Estimated by a model fitted to DFT

ML-predicted r2SCAN+rVV10 run on film of NiAs-type RhTe(10-10) on tetragonal Ir3Si(110) finished: W_sep = 2.59 J/m^2
ML-predicted r2SCAN+rVV10 run on Pt(111)/TaN-terminated Ta2N(10−11) (ε-Fe2N structure) (remark: this method has passed no lab check, and failed one on pairs that react) finished: W_sep = 3.88 J/m^2
ML-predicted r2SCAN+rVV10 run on film of TiSi2(010) [Cmcm] on rock-salt NaI(100) (remark: this method failed a lab check: work of separation) finished: W_sep = 0.51 J/m^2
ML-predicted r2SCAN+rVV10 run on film of marcasite-type CuSe2(010) on rhombohedral SrSn2As2(0001) finished: W_sep = 0.4 J/m^2
ML-predicted r2SCAN+rVV10 run on film of orthorhombic Pd7Se4(010) on tetragonal TaAs(103) finished: W_sep = 1.89 J/m^2
ML-predicted r2SCAN+rVV10 run on film of phase III KNO3(11-20) on cubic BeSe(110) finished: W_sep = 0.48 J/m^2
ML-predicted r2SCAN+rVV10 run on film of hexagonal MoC(10-10) on hexagonal Tc(10-10) finished: W_sep = 5.42 J/m^2
ML-predicted r2SCAN+rVV10 run on film of hexagonal NbAu2(10-11) on fcc Al(111) finished: W_sep = 2.93 J/m^2